Surrogate-model predictions for materials that may not exist (not calculations).

## rhombohedral C4Cd3Ti7 in R-3m
ML-DFT-r2SCAN results
reflectance (dip in reflectance): 42.4 %

## tetragonal As2Ba2Te in I4/mmm
ML-r²SCAN+rVV10 results
reflectance (dip in reflectance): 15.6 %